Output of a DFT surrogate for possibly hypothetical materials (not first-principles results).

When the β-Al0.25In0.25Ga1.5O3/β-Al1.25In0.5Ga0.25O3 heterojunction, strained to β-In0.25Ga1.75O3 (001) is calculated with an ML model of a dielectric-dependent hybrid + SOC (remark: this method failed a lab check), the conduction-band edge of the second layer above that of the first layer is 0.45 eV.

When amorphous Ti0.8Tm0.2O1.9 on Ge is calculated with ML-r²SCAN with hybrid band edges (remark: a learned potential made the glass; this method failed a lab check; 4f levels left out), the conduction band discontinuity (insulator relative to the semiconductor) is 1.33 eV.

We ran ML-r²SCAN+rVV10 with HSE06 band edges on a Ti(0001) contact to 1L-α-In2Se3 (octahedral In down) (remark: this method failed a lab check) and found that its electron Schottky barrier is 0.45 eV.

When TaB2 in contact with GaP(001) is calculated with ML-r²SCAN with HSE06 band edges (remark: this method failed a lab check), the electron Schottky barrier is 1.04 eV.

When HfNiSi [F-43m] is calculated with ML-DFT-r2SCAN, the valence-band hole effective mass is 0.77 m₀.

We ran ML-DFT-r2SCAN on the (118) surface plane of BaNiRhGe2 [I-4m2] and found that its CO adsorption energy using the regularized-restored SCAN (r²SCAN) functional is -1.79 eV.

When a Pd_Al center in β-silver aluminate is calculated with ML-r²SCAN with HSE06 band edges (remark: further charges may be stable), the ε(+/0) − Ev is 1.09 eV.

When Hf5Si3 in contact with InAlP2(110) is calculated with ML-DFT-r2SCAN, the areal energy density of the interface is 0.43 J/m2.

We ran ML-r²SCAN+U and HSE06 on LiMnAsO4 [Pnma] and found that its static relative permittivity is 9.8.

We ran ML-r²SCAN+rVV10 with HSE06 band edges on the trigonal CaMg2N2(0001)/orthorhombic SrSi6N8(010) heterointerface and found that its valence-band edge of the film above that of the substrate is 0.66 eV.

We ran ML-r²SCAN with HSE06 band edges on Mn5Si3 on InGaP2(001) (remark: this method failed a lab check) and found that its electron Schottky barrier is 0.78 eV.

We ran ML-DFT-r2SCAN on Hf4Mn4Nb3Mo3 [I41/amd] and found that its estimated E_gap is 0.00 eV.

We ran ML-r²SCAN+rVV10 on C4H6O3 [P21/c] and found that its estimated E_gap is 5.38 eV.

We ran ML-DFT-r2SCAN on BaPb2BrF5 [C222] and found that its valence-band hole effective mass is 1.84 m₀.

When a Mg3Pb electrode on a-Al2O3 is calculated with ML-DFT-r2SCAN (remark: a learned potential made the glass; this method failed a lab check), the effective workfunction Φ_eff is 3.36 eV.

When melt-quenched amorphous Ge–Al–B–O–N (32.2 at.% Ge, 3.5 at.% Al, 2.7 at.% B, 37.6 at.% O and 24 at.% N) is calculated with ML-DFT-r2SCAN (remark: a learned potential made the glass), the low-frequency dielectric constant is 8.8.

We ran ML-r²SCAN+rVV10 on amorphous Ge21Ag25Te54 (remark: a learned potential made the glass) and found that its density is 6.44 g/cm^3.

When (Gd,Zr)Ox-inserted amorphous SiO2/HfO2 at a cation dose of 10.9×10¹⁴ cm⁻² (50% Gd, 50% Zr) is calculated with ML-DFT-r2SCAN (remark: a learned potential made the glass; this method failed a lab check; the HfO2 is largely crystalline), the ΔVT is -0.257 V.

When the (001) surface plane of Ag3SiTe4 [I-42m] is calculated with ML-r²SCAN+rVV10, the E_vac − EF is 5.36 eV.

When YGa in contact with diamond(001) is calculated with ML-r²SCAN with HSE06 band edges (remark: this method failed a lab check), the electron Schottky barrier is 4.24 eV.

When the a-La0.6Al0.4O0.91N0.39/4H-SiC interface is calculated with ML-r²SCAN with hybrid band edges (remark: a learned potential made the glass; this method failed a lab check), the conduction band discontinuity (insulator relative to the semiconductor) is 0.19 eV.

When Pm-3n Nb3Ge(100) on Cmc21 Bi2SiO5(110), fit 2 is calculated with ML-r²SCAN+rVV10 (remark: this method failed a lab check), the work of separation is 2.89 J/m2.

When the (110) surface of K7NaB7CO16 [P1] is calculated with ML-DFT-r2SCAN, the E_vac − E_VBM is 3.88 eV.

We ran ML-HSE06 + SOC on the Zn0.4375Cd0.3125Mg0.25S0.125Te0.875/ZnTe heterojunction, strained to InAs (001) (remark: this method failed a lab check) and found that its valence-band edge of the first layer above that of the second layer is -0.19 eV.